Estimates, from a fitted model

For each compound: ML-estimated band gap E_g [electron-volts]; ML-estimated formation energy [eV/atom]; ML-estimated melting point [K]
GaBi0.26As0.74 (F-43m), 0.45 -0.28 1100
Zn$_{0.91}$Hg$_{0.09}$Se, 2.04 -0.79 1600
LiZnSbS$_4$, 2.41 -0.75 950
Ba$_2$In$_2$S$_{0.25}$Se$_{4.75}$, 2.23 -1.45 1300
monoclinic Na$_{0.2}$Li$_{1.8}$CO$_3$ (C2/c, No. 15), 6.84 -2.07 930
Mn3Pb5O11, 1.55 -1.52 1300
Tl4MgSe3, 1.02 -0.57 890
CsTlCrSb$_3$Te$_7$, 0.30 -0.34 860
Hf$_{0.08}$Sb$_{1.92}$Te$_3$, 0.31 -0.16 870
Cu$_{1.63}$Mg$_{0.37}$O, 2.16 -1.06 1400
Li2ZnSiSe4 (Pc), 3.12 -1.02 1100
trigonal ZrS$_{0.07}$Se$_{1.93}$ (P-3m1, No. 164), 1.12 -1.52 1600
CsBaSbSe$_4$, 1.97 -1.14 980
monoclinic Zr$_{0.13}$Ti$_{0.87}$S$_3$ (P2$_1$/m, No. 11), 1.10 -1.29 1300
RbBNi$_2$O$_3$Br$_2$, 3.47 -1.66 1200
RbInTe$_2$O$_6$, 3.93 -1.51 1100
BaW$_2$SeO$_9$, 3.70 -2.18 1200
BaBi0.9Sb0.1IO2 (Cmcm), 3.15 -1.98 1300
La$_6$Ti$_3$Te$_{0.15}$S$_{13.85}$, 1.01 -2.14 1700
Sn0.33Ti0.67Se2, 0.27 -0.94 1200
Eu$_3$Bi$_4$Te$_{5.4}$S$_{3.6}$, 0.42 -1.00 1200
Si$_{0.3}$Te$_{0.28}$Ca$_{0.72}$Se$_{0.7}$, 2.08 -1.54 1500
CoAgSe$_2$, 0.42 -0.29 1100
Bi$_2$Cl$_4$O$_{13}$, 4.77 -0.34 580